Estimates, from a fitted model

# ML-estimated Debye characteristic temperature [K]
La2.98Sc0.02Ni2B2N2.9 (I4/mmm, no. 139) 326
Ca3Ir4Sn4 (I-43m, no. 217) 213
Cu2.96Ag0.04SbSe4 237
Nb0.45S0.55 355
La7Pt3 161
VTlTe2 148
LaSr2Sb2 206
P2Tl 190
Na5Te3 201
Cd2Ge 231
TaB2Ru2 444
BaIr0.2Rh1.8P2 (I4/mmm, no. 139) 289
SbNiO 335
Mo5Si2.77B0.23 560
Rb0.75Cs0.25Pd2 176
Nb7Co3B8 685
GePtSn 217
Ba3NaCr3S8 288
Ti3Al0.84Ga0.16O2 587
CeZn2Cr2C 363
BiP2H7CS8N 216
Mg2Ti5FeC2 514
Sr2Cu2Fe(SeO)2 247
In2TiTe4 (C2/m, no. 12) 163